Q: What does ML-r2SCAN with HSE06 band edges give for the Ga2AsP(001)/Ni3Ga interface (remark: this method failed a lab check)?
A: The Schottky barrier height for electrons is 1.1 eV.

Q: What does ML-r²SCAN give for SbO(AsO4) (space group C2/c)?
A: The static dielectric constant ε0 is 8.

Q: What does ML-r²SCAN give for amorphous boron silicon oxide (Si/(B+Si) = 0.09) (remark: a learned potential made the glass)?
A: The static relative permittivity εr is 3.6.

Q: What does ML-r²SCAN give for a-AlCaOx (Al:Ca = 69:31) (remark: a learned potential made the glass)?
A: The static relative permittivity εr is 10.

Q: What does ML-r2SCAN+rVV10 with HSE06 band edges give for the point defect v_Mg in MgHgCd2Te4 (space group I-4) (remark: further charges may be stable)?
A: The charge-state transition level (−/0) referenced to the VBM is 0.5 eV.

Q: What does ML-r2SCAN+U give for La8AlIn3Fe4O24 (space group Ia-3) (remark: without LO-TO splitting)?
A: The highest phonon wavenumber at q = 0 (without LO–TO splitting) is 685 cm^-1.

Task: estimate the ML-r2SCAN+rVV10 result for CaBi2PdRh(201) surface (space group P4/nmm).
Answer: work function Φ 3.9 eV

Q: What does ML-r2SCAN with HSE06 band edges give for the point defect v_Ge in Ge2ON2 (space group Cmc21) (remark: further charges may be stable)?
A: The charge-state transition level (0/+) referenced to the VBM is 1.7 eV.

Q: What does ML-r²SCAN give for UAl6O12 (space group Pc)?
A: The B0 is 208 GPa.

Q: What does ML-r²SCAN give for a-BSiCaAlOx (B:Si:Ca:Al = 47:35:10:8) (remark: a learned potential made the glass)?
A: The static relative permittivity εr is 4.8.

Q: What does ML-r2SCAN+U give for AgCoTeO6(221) surface (space group Cc)?
A: The ionization potential is 7.0 eV.

Task: estimate the ML-r2SCAN with HSE06 band edges result for the GaAs(100)/ScIr2 interface (remark: this method failed a lab check).
Answer: Schottky barrier height for electrons 0.4 eV